Machine-learning estimates, not calculations

## 4H-SiC, Cl on Si's site next to Sn on C's site
ML-predicted HSE06 results
remark: shallow levels aren't counted
transition level above valence band (+2/+1): 1.19 eV

## cubic diamond (carbon), substitutional Al adjacent to the vanadium interstitial
ML-estimated DFT-HSE06 results
remark: shallow levels aren't counted
E(+2/+1) - E$_{VBM}$: 0.13 eV

## bixbyite In2O3 in Ia-3, Si on O's site next to interstitial F
ML-HSE06 results
remark: shallow levels aren't counted
E(+1/-1) − E_VBM: 2.5 eV

## monoclinic HfO2, O on Hf's site next to interstitial Li
ML-HSE06 results
remark: shallow levels aren't counted
energy of the +1/0 transition above the valence band top: 2.74 eV

## β-Ga2O3 in C2/m, Sr on the Ga site beside Ge substituting for Ga
ML-predicted HSE06 results
remark: shallow levels aren't counted
transition level above valence band (+1/0): 0.63 eV

## c-BN, Sr on the B sublattice adjacent to a single F atom replacing N
ML-predicted HSE06 results
remark: shallow levels aren't counted
+1/0 charge-state transition energy above the VBM: 4.13 eV

## tetragonal SrTiO3, Si_Sr-Cr_i pair
ML-predicted HSE06 results
remark: shallow levels aren't counted
thermodynamic charge transition level (+5/+4) from the valence band: 1.44 eV

## B1 MgO, one Y atom in place of a host Mg atom as a nearest neighbour of Zr occupying one Mg site
surrogate HSE06 results
remark: shallow levels aren't counted
thermodynamic +1/0 level above the valence band: 6.07 eV

## HfZrO4 in Pc, substitutional magnesium on the hafnium sublattice paired with selenium at an oxygen site, an ordered alloy
ML-estimated HSE06 results
remark: shallow levels aren't counted
thermodynamic charge transition level (0/-2) from the valence band: 2.4 eV

## alpha-Al2O3 in R-3c, Sr substituting for Al beside Ag on the Al site
ML-HSE06 results
remark: shallow levels aren't counted
+1/0 level, VBM-referenced: 0.89 eV

## SiGe, ordered as zinc blende (the real alloy is random), V_Ge defect immediately neighbouring substitutional Mg on the Si site
estimated HSE06 results
remark: shallow levels aren't counted
0/-1 ionization level above the VBM: 0.33 eV

## zincite (ZnO), Ta substituting for Zn paired with Na at a site normally held by Zn at nearest-neighbour distance
ML-predicted HSE06 results
remark: shallow levels aren't counted
+2/+1 charge-state transition energy above the VBM: 2.17 eV

## zinc-blende InP, complex of arsenic replacing an indium atom and carbon substituting for phosphorus
ML-HSE06 results
remark: shallow levels aren't counted
position of the 0/-1 level above the VBM: 1.21 eV

## m-ZrO2, Fe substituting for Zr paired with a missing Zr atom
surrogate HSE06 results
remark: shallow levels aren't counted
ε(-1/-2) referenced to the valence band edge: 2.09 eV

## sphalerite ZnSe, nearest-neighbour pair of the Nb-on-Zn substitution and one Cl atom in place of a host Se atom
ML-HSE06 results
remark: shallow levels aren't counted
+2/+1 charge-state transition energy above the VBM: 1.36 eV

## rutile SnO2, Mn on Sn's site next to a vacancy of Sn
surrogate HSE06 results
remark: shallow levels aren't counted
E(-1/-3) − E_VBM: 2.25 eV